ML-r²SCAN+rVV10 with HSE06 band edges predicts that In(001)/monolayer MoTe2 (remark: this method failed a lab check) has an n-type Schottky barrier of 0.46 eV.
ML-r²SCAN+rVV10 predicts that CuZn(110)/monolayer MoTe2 has a rigid work of separation of 0.70 J/m².
ML-r²SCAN predicts that lutetium vanadium oxide (Lu3VO7) in C2/m has a high-frequency dielectric constant ε_∞ (r2SCAN) of 4.36.
ML-r²SCAN+rVV10 gives amorphous Ga0.36Si0.36Zn0.28O1.54 (remark: a learned potential made the glass) a Young's modulus E of 81 GPa.
ML-HSEsol predicts that Ge4SeTe3 in R3m has an ion-clamped dielectric constant of 31.7.
ML-HSE06 predicts that rubidium copper fluoride (Rb4Cu3F10) in C2 has an ion-clamped dielectric constant of 2.23.
ML-r²SCAN+D3 predicts that amorphous Si22Se78 (remark: a learned potential made the glass) has a form. energy of -0.23 eV atom⁻¹.
an ML model of a dielectric-dependent hybrid + spin-orbit coupling predicts that β-Al0.5Ga1.5O3/β-Al0.5In0.5GaO3 on β-Al0.75Ga1.25O3(−201) (remark: this method failed a lab check) has a band offset CBM(β-Al0.5In0.5GaO3) − CBM(β-Al0.5Ga1.5O3) of -0.34 eV.
ML-r²SCAN predicts that the (011) surface of Zr5Si2Te2 in Cmce has an E_surf of 1.19 J/m².
ML-r²SCAN+rVV10 predicts that LiZr2RhIrAgSn2 in P-4m2 has a formation energy from the elements of -0.67 eV atom⁻¹.
ML-r²SCAN+rVV10 predicts that Ba2Cu(OH)4F2 in P4mm has a formation energy from the elements of -2.09 eV atom⁻¹.
ML-r²SCAN gives barium hafnium copper antimonide (Ba2Hf3CuSb4) in P-3m1 a bare plasma frequency ω_pl of 2.46 eV.
ML-r²SCAN with HSE06 band edges gives a GdSi2/ZnO(000-1) stack (remark: this method failed a lab check; 4f levels left out) an n-type Schottky barrier of -0.02 eV.
ML-HSE06 gives Ba4CrO15Ti4Tm in Cmmm an ion-clamped dielectric constant of 5.22.
an ML model of a dielectric-dependent hybrid + spin-orbit coupling gives the PbHfxGe1−xO3 (x = 0.75)–KTaO3 heterointerface grown on K0.5Na0.5NbO3(001) (remark: this method failed a lab check) a band offset CBM(KTaO3) − CBM(PbHf0.75Ge0.25O3) of -0.25 eV.
ML-r²SCAN gives amorphous Hf64Nb36 oxide (remark: a learned potential made the glass) a static dielectric constant of 20.3.
ML-r²SCAN with HSE06 band edges gives a Ta5Si3/In2AsP(110) stack (remark: this method failed a lab check) an n-type Schottky barrier of -0.10 eV.
ML-r²SCAN+rVV10 predicts that the (13-3) surface of K3Sc8S12 in C2/m has a workfunction of 2.95 eV.
ML-HSE06 with spin-orbit coupling where it matters, averaged at 300 K, over all directions gives BrCaSbSr in R-3m an average hole effective mass (HSE06) of 1.72 m0.
ML-r²SCAN+rVV10 predicts that a (210) slab of cesium strontium bromide (CsSrBr3) in Pm-3m (from the bulk band edges) has an IP of 6.51 eV.
ML-r²SCAN predicts that SrAm3Sc3Nb2O15 in Imm2 has an electron effective mass of 14.1 m0.
ML-r²SCAN+rVV10 gives Fm-3m YN(100) on Fm-3m TiN(100) (remark: this method failed a lab check) a work of separation W_sep of 1.11 J/m².
ML-r²SCAN+rVV10 gives an isolated W solute atom in Mn in R-3m a ΔH_sol (elemental solute reference) of 0.51 eV.
ML-r²SCAN with HSE06 band edges gives the V_Zr defect in Ce2Ge3O8Se8Zr3 in P6_3 (in the growth that favours it most) (remark: further charges may be stable) a formation energy for E_F in the middle of the band gap of 3.73 eV.